ML-r2SCAN gives a (113)-oriented surface of GaAg2In2 [Pnma, no. 62] a work function φ of 4.16 eV.
ML-r²SCAN+rVV10 gives the W(111) [Im-3m]/Mo2N(100) [I41/amd] interface, fit 2 (remark: this method failed a lab check) a work of separation (WoS) of 4.51 J/m2.
an ML model of a dielectric-dependent hybrid + SOC predicts that NaNbO3/LaScO3 on LaLuO3(001) (remark: this method failed a lab check) has an Ec(second layer) - Ec(first layer) of 2.91 eV.
ML-r2SCAN predicts that Tl3Sn on a-Al2O3, with 2 O/nm² at the interface (remark: a learned potential made the glass) has an unrelaxed work of separation of 1.38 J/m2.
ML-r2SCAN predicts that W3Ir4Si4 [Immm, no. 71] has a ΔHf of -0.39 eV/atom.
ML-r²SCAN+U predicts that the (10-1) surface of MnZrF6 [C2/m] has a specific surface energy of 0.35 J/m2.
ML-r²SCAN, from the Fermi surface gives Ni6Ga5 [Imm2] a mean intraband plasma frequency of 3.80 eV.
ML-r²SCAN+rVV10 gives the ReO3(110) (rhenium trioxide structure)–TiN(001) interface (remark: this method failed a lab check) an interfacial cleavage energy of 1.77 J/m2.
ML-r2SCAN gives amorphous Zr-B-Al (35 at.% B and 27 at.% Al, balance Zr, 2.527 g/cc) (remark: a learned potential made the glass) a low-frequency dielectric constant of 17.3.
ML-r2SCAN predicts that a (010)-oriented surface of Pb4Zr2Ta2O13 [C2221, no. 20] has a specific surface energy of 0.94 J/m2.
ML-HSEsol predicts that BeIn4Te7 [P1, no. 1] (remark: without LO-TO splitting) has a highest Γ-point phonon frequency of 466 1/cm.
ML-r²SCAN with HSE06's shift predicts that amorphous Sb-Te-Ge (30 at.% Te and 14 at.% Ge, balance Sb) (remark: a learned potential made the glass; this method failed a lab check) has a predicted E_Tauc of 0.27 eV.
ML-r2SCAN gives a dilute Nb solute in Pd [Fm-3m] a solution energy referenced to the solute's elemental chemical potential of -2.61 eV.
ML-r2SCAN gives amorphous Se-Ge-In (6 at.% Ge and 5 at.% In, balance Se) (remark: a learned potential made the glass) a low-frequency dielectric constant of 9.6.
ML-r²SCAN+U gives K3UFe2GeP2O13 [Cmcm, no. 63] an electron band mass of 8.1 m₀.
ML-r²SCAN+rVV10 with HSE06 band edges gives the SrBi2O4(100) [C2/m]/BaMg2Sb2(0001) [P-3m1] heterojunction an Ev(film) - Ev(substrate) of -2.55 eV.